Rough figures, taken from calculations and perturbed at random.

[approximate r2SCAN meta-GGA] The E_bind (positive if bound) for Ta(Hf)^• + v(Zr)′′ → (Ta(Hf)-v(Zr))′ for Ta on Hf's site next to a vacancy of Zr in HfZrO4 (Pc, an ordered alloy) (remark: Ta_Hf–v_Zr can rearrange into a lower defect; v_Zr can rearrange into a lower defect) is 0.85 eV.
Result for a Ga atom occupying a Zr lattice site neighboring a Si atom occupying a Zr lattice site (Ga(Zr)–Si(Zr)) in m-O2Zr (remark: some electrons of Ga_Zr–Si_Zr(-3) may be the host's own; the host may rearrange around Ga_Zr–Si_Zr(-3); some electrons of Si_Zr(-2) may be the host's own), approximate HSE06 hybrid DFT level, E_bind (positive if bound) for Fermi energy at the conduction band edge: -0.04 eV.
With approximate r2SCAN meta-GGA, the E_bind (positive if bound) for Ge(Y)′ + v(Y)′′′ → (Ge(Y)-v(Y))′′′′ for a Ge atom occupying an Y lattice site neighboring an Y vacancy defect (Ge(Y)–v(Y)) in cubic O3Y2 (remark: Ge_Y–v_Y(-4) may not be converged) is about -0.61 eV.
Note on an Al atom occupying a Hf lattice site neighboring a Ba atom occupying a Hf lattice site (Al(Hf)–Ba(Hf)) in monoclinic HfO2 (remark: the host may rearrange around Al_Hf–Ba_Hf(0); the host may rearrange around Ba_Hf(0)): E_bind (positive if bound) for Al(Hf)^× + Ba(Hf)^× → (Al(Hf)-Ba(Hf))^× with approximate HSE06 hybrid DFT is about 1.99 eV.
We consider As at a substitutional site neighboring Sn at a substitutional site (As(Ge)–Sn(Ge)) in diamond-cubic Ge, for which the approximate HSE06 hybrid DFT E_bind (positive if bound) for Fermi energy at the conduction band edge is about 0.1 eV.
Approximate HSE06 hybrid DFT puts the E_bind (positive if bound) for Li(Ga)′ + Mn(Ga)^• → (Li(Ga)-Mn(Ga))^× for Li on Ga's site next to Mn on Ga's site in wurtzite GaN (P63mc) at 1.78 eV.
Within approximate HSE06 hybrid DFT, the E_bind (positive if bound) for Fermi energy at mid-gap for a Cl atom occupying a C lattice site neighboring a Mg atom occupying a Si lattice site (Cl(C)–Mg(Si)) in 4H-CSi (P6_3mc, No. 186) comes to 3.94 eV.
The approximate HSE06 hybrid DFT E_bind (positive if bound) for Te(Si)^• + N(i)^× → (Te(Si)-N(i))^• for Te at a substitutional site neighboring an interstitial N atom (Te(Si)–N(i)) in diamond cubic Si (Fd-3m, No. 227) is about 1.9 eV.
For the E_bind (positive if bound) for Fe(Ga)^× + Li(Ga)^• → (Fe(Ga)-Li(Ga))^• of a Fe atom occupying a Ga lattice site neighboring a Li atom occupying a Ga lattice site (Fe(Ga)–Li(Ga)) in β-Ga2O3, approximate r2SCAN meta-GGA yields 1.5 eV.
System: Ca on Ga's site next to Sn on Ga's site in beta-Ga2O3 (C2/m); functional: approximate r2SCAN meta-GGA; E_bind (positive if bound) for Ca(Ga)^× + Sn(Ga)^• → (Ca(Ga)-Sn(Ga))^•: 0.05 eV.
The short answer is that the approximate HSE06 hybrid DFT E_bind (positive if bound) for F(O)^• + Ti(Mg)^× + e⁻ → (F(O)-Ti(Mg))^× for a F atom occupying an O lattice site neighboring a Ti atom occupying a Mg lattice site (F(O)–Ti(Mg)) in periclase (MgO) is 0.1 eV.
System: a Hf atom occupying an In lattice site neighboring an O vacancy defect (Hf(In)–v(O)) in indium gallium zinc oxide (InGaZnO4) (P2/m, No. 10, chemically ordered alloy); functional: approximate HSE06 hybrid DFT; E_bind (positive if bound) for Fermi energy at the conduction band edge: about -0.35 eV.
The approximate r2SCAN meta-GGA result for the E_bind (positive if bound) for Be(C)′′ + Ge(C)^× → (Be(C)-Ge(C))′′ of Be on C's site next to Ge on C's site in C (Fd-3m) is about -0.85 eV.
For B at a substitutional site neighboring Pt at a substitutional site (B(Si)–Pt(Si)) in c-Si, the E_bind (positive if bound) for B(Si)′ + Pt(Si)^•• → (B(Si)-Pt(Si))^• at the approximate r2SCAN meta-GGA level of theory is about 0.58 eV.
